Compound & Symmetry & Theory & Hole effective mass [m_0] \\
\hline
CuCrRuO6 & Cc & ML-r2SCAN+U & 3.6 \\
C10H10HgI2N4 & P-1 & ML-r2SCAN+rVV10 & 3.13 \\
Cs2RaSn3O8 & P2_13 & ML-r2SCAN+rVV10 & 15.2 \\
Pa2NbFe3Si6O24 & I-4m2 & ML-r2SCAN+U & 3.09 \\
K4ICl3 & P-3m1 & ML-r2SCAN+rVV10 & 2.85 \\
Cd3Po2Bi3F23 & Immm & ML-r²SCAN & 2.29 \\
B3AsSe2 & P6_3mc & ML-r2SCAN+rVV10 & 0.46 \\
In7Bi3H3Br27 & P2_1/c & ML-r2SCAN+rVV10 & 8.5 \\
Cr2H16C9O7 & R-3c & ML-r²SCAN & 22.3 \\
Cr(HfN3)F & P-1 & ML-r2SCAN+U & 1.68 \\
La9Bi2TeO22 & Aem2 & ML-r²SCAN & 6.1 \\
Co(In2PO2)Cl·In2O & Pbca & ML-r2SCAN+U+rVV10 & 2.48 \\
MgCd2TeSe2 & I-4m2 & ML-r2SCAN+rVV10 & 0.74 \\
PtGa2SiS6 & C2 & ML-r2SCAN+rVV10 & 1.66 \\
Gd2(C2O4)(HPO3)2·4H2O & P-1 & ML-r²SCAN & 15.7 \\
Ba4ZrW2O12 & P312 & ML-r²SCAN & 4.4 \\